Values estimated by a neural network for known or invented materials (not first-principles results)

The neutral Sb vacancy (VSb) in MnBi<sub>2</sub>Sb<sub>3</sub> (space group I4/mmm, no. 139) (Sb-rich conditions) was studied in ML-DFT-r2SCAN, where its energy of formation equals 0.7 eV.

RbF(100) (Fm-3m)/Sb<sub>2</sub>Te<sub>2</sub>Se(0001) (R-3m) was studied in ML-r2SCAN+rVV10 with HSE06 band edges, where its valence band offset (film relative to the substrate) equals -2.9 eV.

Within ML-DFT-r2SCAN, Mg5O4(O2) (space group I4/mmm) is found to have an estimated band gap of 3.9 eV.

Ba<sub>7</sub>Yb<sub>4</sub>Ti<sub>7</sub>As<sub>17</sub> (space group P2, no. 3) was studied in ML-r2SCAN+rVV10, where its plasma energy ħω_p equals 0.7 eV.

Y<sub>3</sub>InSe<sub>6</sub> (space group Pnnm, no. 58) was studied in ML-DFT-r2SCAN (remark: without LO-TO splitting), where its top zone-centre optical mode equals 260 cm⁻¹.

Within ML-HSE06 + SOC, the In<sub>0.1875</sub>Al<sub>0.8125</sub>P<sub>0.8125</sub>Sb<sub>0.1875</sub>/AlAs<sub>0.625</sub>Sb<sub>0.375</sub> heterojunction (substrate: GaAs(001)) (remark: this method failed a lab check) is found to have a valence band offset (first layer relative to the second layer) of -0.5 eV.

Within ML-DFT-r2SCAN, the (110) face of FeCo<sub>4</sub>Ir<sub>4</sub> (space group I4/mmm, no. 139) is found to have an electron work function of 4.8 eV.

The (101) face of Pd<sub>12</sub>Cu<sub>3</sub>Zn (space group P4/mmm, no. 123) was studied in ML-DFT (LDA), where its surface energy γ equals 2.0 J m⁻².

Within ML-r2SCAN+rVV10, the (10-14) face of KNbI<sub>6</sub> (space group R3, no. 146) is found to have a surface energy γ of 0.2 J m⁻².

Within ML-r2SCAN with HSE06 band edges, N at the O position (NO) in Ba<sub>2</sub>MgWO<sub>6</sub> (space group Fm-3m, no. 225) (growth conditions giving the lowest defect formation energy) (remark: further charges may be stable) is found to have a defect formation energy at mid-gap of 1.7 eV.

Within ML-HSE06 + SOC, MgSe/In0.625Al0.375As0.25P0.75 on GaAs(001) (remark: this method failed a lab check) is found to have a conduction band offset (second layer relative to the first layer) of -0.1 eV.

the CoAl(110)/LiTaO<sub>3</sub>(10−10) (lithium niobate type) interface was studied in ML-r2SCAN+rVV10 (remark: this method failed a lab check), where its work of separation W<sub>sep</sub> equals 1.2 J m⁻².

The (001) face of ThOBr (space group P4/nmm, no. 129) was studied in ML-r2SCAN+rVV10, where its electron work function equals 3.4 eV.

Within ML-DFT-r2SCAN, NaBiSe<sub>2</sub> (space group P4<sub>3</sub>2<sub>1</sub>2, no. 96) is found to have an ε<sub>elec</sub> from r2SCAN of 11.

Within ML-DFT-r2SCAN, SrCoAl<sub>2</sub> (space group Cmcm, no. 63) is found to have a bulk modulus B<sub>0</sub> of 53 GPa.

PtTeO<sub>3</sub> (space group C2/m, no. 12) was studied in ML-HSE06+D3, where its ΔH<sub>f</sub> equals -0.7 eV per atom.

The (20-1) face of Sc<sub>4</sub>CrGaGe<sub>4</sub> (space group C2, no. 5) was studied in ML-DFT-r2SCAN, where its surface energy γ equals 1.2 J m⁻².

the GaAs<sub>0.625</sub>P<sub>0.375</sub>/In<sub>0.25</sub>Al<sub>0.1875</sub>Ga<sub>0.5625</sub>As<sub>0.6875</sub>Sb<sub>0.3125</sub> heterojunction (substrate: GaAs(110)) was studied in ML-HSE06 + SOC (remark: this method failed a lab check), where its valence band offset (first layer relative to the second layer) equals -0.6 eV.

Within ML-DFT-r2SCAN, GaOCl (space group Pmmn) is found to have an ε<sub>elec</sub> from r2SCAN of 3.3.

The (031) face of Cr<sub>2</sub>Ni<sub>5</sub>Ir (space group Pbam, no. 55) was studied in an ML model of the study of adsorption in HSE06+D4 (starting from r2SCAN's structures), where its HSE06-D4 E<sub>ad</sub> of H equals -0.9 eV.

Within ML-DFT-r2SCAN, Y<sub>2</sub>RuSn<sub>3</sub> (space group P6<sub>3</sub>/mmc, no. 194) is found to have an estimated band gap of 0.0 eV.

Within ML-r2SCAN+rVV10, the (111) face of As<sub>2</sub>P<sub>4</sub>O<sub>9</sub> (space group P2, no. 3) is found to have an ionisation energy of 6.9 eV.

the amorphous Ge<sub>0.6</sub>B<sub>0.4</sub>O<sub>1.8</sub>/single-layer MoTe<sub>2</sub> heterojunction was studied in ML-r2SCAN with hybrid band edges (remark: a learned potential made the glass; this method failed a lab check), where its conduction band discontinuity (insulator minus the semiconductor) equals 1.0 eV.

the MoIr/GaP(110) interface was studied in ML-DFT-r2SCAN, where its energy per unit interface area equals 1.1 J m⁻².